At the ML-DFT-r2SCAN level, the (001) surface of Ti5SiAs2 [I4/mcm] shows an E_surf of 1.80 J m⁻².

At the ML model of the study of a defect (r2SCAN, against HSE06's band edges) level, a Ni interstitial defect (Ni_i) in Ca3Al3SbSi2O14 [#150] (remark: further charges may be stable) shows a defect formation enthalpy at mid-gap E_F under the growth conditions most favourable to the defect of 2.25 eV.

At the ML-r2SCAN and r2SCAN+rVV10 level, barium scandium silver telluride (BaScAgTe3) [#63] shows a static ε_r of 20.5.

According to ML-r2SCAN+rVV10, amorphous Ag42Zn27Zr23Ga8 oxide (remark: a learned potential made the glass) has a formation energy relative to the pure elements of -1.91 eV per atom.

At the ML-r2SCAN+rVV10 level, the As (0001)–1L-WS2 interface shows an energy per unit area to separate the interface into unrelaxed slabs of 0.27 J m⁻².

At the ML-DFT-r2SCAN level, a neutral Li vacancy in Li2ZnSnS4 [I-42m] (Li-rich) shows an E_form of 3.85 eV.

According to ML-DFT-r2SCAN, PdPtIn2 intermetallic [#225] has a shear modulus of 28.3 GPa.

According to ML-r2SCAN+U, copper niobium oxide (Cu3NbO4) [#121] (calculated at 300 K) has a lattice thermal conductivity without isotope scattering of 1.34 W/mK.

At the ML-r2SCAN+rVV10 level, rhombohedral MoS2 (0001) on top of orthorhombic LaGaO3 (001) (remark: this method failed a lab check) shows an ideal work of separation of 0.40 J m⁻².

According to ML-r2SCAN+rVV10, a (100)-oriented surface of potassium rhodium iodide (KRhI3) [#62] has an E_surf of 0.24 J m⁻².

At the ML-DFT-r2SCAN level, Ba3AsAl [#71] shows a plasma frequency ω_p of 1.55 eV.

According to ML-r2SCAN+rVV10, Be2CON2 [#185] has an effective mass of holes of 1.21 m0.

At the ML-DFT-r2SCAN level, ScNi2 on a BeTe (110) substrate shows an interfacial energy of 0.30 J m⁻².

At the ML-r2SCAN+rVV10 with HSE06 band edges level, an orthorhombic Sr3P4 (110)/tetragonal CuGaS2 (110) junction shows an E_v(Sr3P4) - E_v(CuGaS2) of 0.47 eV.

According to ML-DFT-r2SCAN, MgSc2Co3Cu6 intermetallic [#44] has a shear modulus of 50 GPa.

At the ML-DFT-r2SCAN level, a (010)-oriented surface of rubidium potassium magnesium hydride (RbKMgH4) [#63] shows an ionization energy of 3.75 eV.

According to ML-DFT-r2SCAN, Cd and Te on each other's sites in FrGdCdTe3 [Cmcm] (charge: 0) has an energy required to interchange two atoms on nearby lattice sites of 3.67 eV.

According to ML-r2SCAN on a learned potential's paths, Au_i diffusion in gallium platinum gold oxide (Ga4Pt3AuO8) [#187] (ion charge: 1, path: the easiest) has a barrier height for migration of 0.44 eV.

At the ML-DFT-r2SCAN level, Sc5Al3Fe2Co3 [Cm] shows a plasma frequency ω_p of 1.87 eV.

At the ML-r2SCAN+rVV10 level, Be12H12Cl3N2Sb [#2] shows a shear modulus of 10.2 GPa.

At the ML-r2SCAN+rVV10 level, amorphous (Hf0.75Si0.21Ti0.04)O2 (remark: a learned potential made the glass) shows a Young's modulus of 125 GPa.

According to ML-r2SCAN+rVV10, tetragonal ZrS (001) on top of cubic Si (100) (remark: this method failed a lab check) has an ideal work of separation of 1.16 J m⁻².

At the ML-r2SCANh level, yttrium scandium niobium oxide (Y2ScNbO7) [#74] shows an optical dielectric constant of 4.38.

At the ML-DFT-r2SCAN level, amorphous Al-Si-Sc-Y-O (cation ratio Al:Si:Sc:Y = 48:23:17:12) (remark: a learned potential made the glass) shows an estimated E_g (with band tails) of 4.37 eV.